GaAs/Hg0.25Mg0.75S on GaAs(001) / ML-HSE06 + spin-orbit coupling (remark: this method failed a lab check) / conduction band offset (Hg<sub>0.25</sub>Mg<sub>0.75</sub>S relative to GaAs): -0.21 eV
GaP<sub>1−x</sub>Sb<sub>x</sub> (x = 0.3125)/In<sub>x</sub>Ga<sub>1−x</sub>As (x = 0.875) heterojunction grown on Ge(110) / ML-HSE06 + spin-orbit coupling (remark: this method failed a lab check) / conduction band offset (In<sub>0.875</sub>Ga<sub>0.125</sub>As relative to GaP<sub>0.6875</sub>Sb<sub>0.3125</sub>): -0.81 eV